Estimated by a model fitted to DFT

| formula | case | theory | E_b (isolated defects minus complex) for B_Hf (q = -2) + Sc_Hf (q = -1) ⇌ (B_Hf–Sc_Hf) (q = -3) [eV] |
|---|---|---|---|
| m-HfO2 | B-Sc pair (B_Hf–Sc_Hf) | ML-DFT-HSE06 | -0.19 |